Surrogate-model predictions for possibly hypothetical materials:

ML-DFT (r2SCAN) run on TiTaFeRu intermetallic (F-43m) finished: imaginary permittivity ε″ at 633 nm = 29